ML-r²SCAN gives GeZn₃Zr₅ in P6₃/mcm, No. 193 an interband ε_2 at 1 eV of 33.8. ML-r²SCAN predicts that BaGeRh₃Sc in Fm3̄m, No. 225 has an interband ε_2 at 1 eV of 31.5. ML-r²SCAN gives BaCCo₂Si in Cmcm, No. 63 an interband ε_2 at 1 eV of 21.5. ML-r²SCAN predicts that Ca₁₀Si₅Sn₉Ti₆ in P1, No. 1 has an interband ε_2 at 1 eV of 17.4. ML-r²SCAN gives Co₄S₈Zn in F4̄3m, No. 216 an interband ε_2 at 1 eV of 8.8. ML-r²SCAN predicts that C₄Co₁₂Ga₅Hf₄ in I2₁2₁2₁, No. 24 has an interband ε_2 at 1 eV of 30.5. ML-r2SCAN+rVV10 gives Bi₂GaSn in P4/mmm, No. 123 an interband ε_2 at 1 eV of 51.4. ML-r2SCAN+rVV10 predicts that Y8ZrTe6O in P3m1 has an interband ε_2 at 1 eV of 22.5. ML-r²SCAN predicts that Al₄BaRu in Pmma, No. 51 has an interband ε_2 at 1 eV of 19.9. ML-r²SCAN predicts that Cu₄Ga₆Sr in P6̄m2, No. 187 has an interband ε_2 at 1 eV of 67. ML-r²SCAN predicts that WRh4Pt7 in P-1 has an interband ε_2 at 1 eV of 80. ML-r²SCAN predicts that Al₆Ge₃Pd₃Sc₇ in Pm, No. 6 has an interband ε_2 at 1 eV of 32.8. ML-r²SCAN gives Al₈Co₄Zr in I4/mmm, No. 139 an interband ε_2 at 1 eV of 37.4. ML-r²SCAN gives HfMgSr₂ in Fm3̄m, No. 225 an interband ε_2 at 1 eV of 29.8. ML-r²SCAN predicts that Nb₂STi₂ in P2₁/m, No. 11 has an interband ε_2 at 1 eV of 48.1. ML-r²SCAN gives SnRh6Al5 in Cmmm an interband ε_2 at 1 eV of 20.9. ML-r²SCAN predicts that Zr3MnIn3Cu3RuRh7 in Fm-3m has an interband ε_2 at 1 eV of 36.5. ML-r²SCAN gives BCoCr₃Gd₂Te₃ in I4/mmm, No. 139 an interband ε_2 at 1 eV of 11.7. ML-r²SCAN predicts that AuGeSSc in R3m, No. 160 has an interband ε_2 at 1 eV of 11.2. ML-r²SCAN gives Al₃Ga₂HfIr₆Rh₈ in P3m1, No. 156 an interband ε_2 at 1 eV of 31.1. ML-r²SCAN predicts that ScMg7 in I4/mmm has an interband ε_2 at 1 eV of 51.0. ML-r²SCAN gives Al₅IrPd₄ in P4/mmm, No. 123 an interband ε_2 at 1 eV of 14.1. ML-r²SCAN gives NbSi4Ag in F-43m an interband ε_2 at 1 eV of 30.9. ML-r²SCAN predicts that P₅ThTi₃ in P6₃/mcm, No. 193 has an interband ε_2 at 1 eV of 23.8.